# Output of a DFT surrogate for real and hypothetical materials (not calculations)

We ran ML-HSE06 on an arsenic-for-sulfur substitution (AsS) in TeS (space group No. 131) (remark: further charges may be stable) and found that its acceptor ionization energy (0/-1) is 0.38 eV.